ML-DFT (r2SCAN) predicts that tetragonal Au12Co2DyGe4Sb4 (P4/nmm) has a reflectance (450 nm) of 61 %.